ML estimates for real and hypothetical materials (not first-principles results):

With ML-r²SCAN, we obtain for sodium plutonium oxide (NaPuO4) in No. 65 an estimated least direct gap with spin-orbit coupling of 1.20 eV.

With ML-r2SCAN+rVV10, we obtain for barium iron sulfide (BaFeS2) in No. 63 an estimated least direct gap with spin-orbit coupling of 0.56 eV.